Estimated by a model fitted to DFT

ML-predicted r2SCAN+rVV10 run on tetragonal Nb4O5(100) grown on rutile RuO2(110) finished: work of separation = 5 J m-2
ML-predicted r2SCAN+rVV10 run on orthorhombic ScGe(111) grown on cubic HfRu(110) finished: work of separation = 3.25 J m-2
ML-predicted r2SCAN+rVV10 run on oP10-CrB4(100) grown on bcc Na(110) finished: work of separation = 2.02 J m-2
ML-predicted r2SCAN+rVV10 run on hexagonal SrPd5(0001) grown on bcc Mo(100) finished: work of separation = 4.58 J m-2
ML-predicted r2SCAN+rVV10 run on rhombohedral Bi(0001) grown on cubic GaAs(110) (remark: this method failed a lab check: work of separation) finished: work of separation = 0.4 J m-2
ML-predicted r2SCAN+rVV10 run on trirutile Bi2MgO6(110) grown on scheelite-type HfGeO4(112) finished: work of separation = 1.52 J m-2
ML-predicted r2SCAN+rVV10 run on P4/mmm MnPt(101) on P4mm PbTiO3(100) (remark: this method failed a lab check: work of separation) finished: work of separation = 1.48 J m-2
ML-predicted r2SCAN+rVV10 run on tetragonal YB4(110) grown on fcc Pb(111) finished: work of separation = 1.82 J m-2